Calculated results with some random noise added

β-Ga2O3, Zr substituting for Ga beside Be in place of one Ga atom by approximate HSE06 => binding energy of the complex formed via Be_Ga(0) + Zr_Ga(+1) → Be_Ga–Zr_Ga(+1) 0.47 eV
ZB GaAs, O_As substitution beside B replacing a Ga atom by approximate HSE06 => binding energy with the Fermi level at the valence band's top 0.32 eV
ZnTe (space group F-43m), Al_Zn–V_Zn pair [-1], zinc-blende by approximate HSE06 => migration barrier (in all three dimensions) 1.41 eV
ferroelectric orthorhombic HfO2, substitutional Ti on the Hf sublattice by approximate HSE06 => ε(+1/0) above the valence band maximum 0.03 eV
HfZrO4 (space group Pc), Ta_Hf-Y_Zr complex, an ordered alloy by approximate HSE06 => binding energy (positive if they attract) (Ta_Hf(+1) + Y_Zr(-1) → Ta_Hf–Y_Zr(0)) -0.27 eV
zinc-blende InP (space group F-43m), first-neighbour pair formed by the Sn-on-In substitution and the P vacancy by approximate HSE06 => transition level above valence band (+2/0) 0.19 eV
hexagonal BN, C occupying one N site in the first coordination shell of B at a site normally held by N by approximate HSE06 (remark: B_N–C_N(+3) may not be converged) => transition level above valence band (+3/+1) 0.05 eV
bixbyite Y2O3, Zr_Y-V_Y complex by approximate HSE06 (remark: the host may rearrange around Zr_Y–v_Y(+2); the host may rearrange around Zr_Y–v_Y(+1)) => transition level for +2/+1 relative to the VBM 1.23 eV